ML estimates for materials that may not exist:

Compound & Symmetry & Method & Formation energy per atom [eV atom⁻¹] \\
\hline
In3P4 & Cm & ML-r2SCAN+rVV10 & -0.2 \\